- Bi (0001) in contact with PtSi (210) (MnP structure): ML-r2SCAN+rVV10 interfacial separation 1.9 angstrom
- Ru (0001) in contact with Li2CO3 (001) (zabuyelite structure): ML-r2SCAN+rVV10 interfacial separation 2.6 angstrom